Rough figures, taken from calculations and perturbed at random.

Question: For a Σ3(112) grain boundary in W with N at interstitial site 1, what is the per-defect segregation energy in approximate r2SCAN? Answer: about -1.52 eV.
Density functional theory with approximate r2SCAN puts the per-defect segregation energy for a Σ5(210) grain boundary in iridium with boron occupying interstice 1 and chlorine replacing the host atom at the spacious site at about -1.28 eV.
What does approximate r2SCAN give for the per-defect segregation energy of a Σ17(530) grain boundary in Cu with S for its roomy atom? about -0.62 eV.
Checked the approximate r2SCAN per-defect segregation energy for a Σ11(113) grain boundary in Cu with C in hole 1, in a 4-fold cell and got -0.44 eV.
In the approximate r2SCAN description of a (11-24) grain boundary in Ru, second form, with S in hole 2, the per-defect segregation energy is about -2.72 eV.
